compound; method; remark; unrelaxed W_ad [J m⁻²]
amorphous HfO₂ covered by crystalline W₃Hf; ML-DFT-r2SCAN; a learned potential made the glass; 3.59
amorphous HfSiO₄ covered by IrAl; ML-DFT-r2SCAN; a learned potential made the glass; 1.49
LaTc on amorphous ZrO2; ML-DFT-r2SCAN; a learned potential made the glass; 3.14
amorphous HfO₂ covered by Pt₃Pb; ML-DFT-r2SCAN; a learned potential made the glass; 0.79
amorphous Al₂O₃ covered by VPt; ML-DFT-r2SCAN; a learned potential made the glass; 2.13
amorphous ZrO₂ covered by V₃La; ML-DFT-r2SCAN; a learned potential made the glass; 3.27
amorphous HfSiO₄ covered by crystalline PdHf, with 4.5 O/nm² at the interface; ML-DFT-r2SCAN; a learned potential made the glass; 2.68
Mo3Ti on amorphous Al2O3; ML-DFT-r2SCAN; a learned potential made the glass; 2.68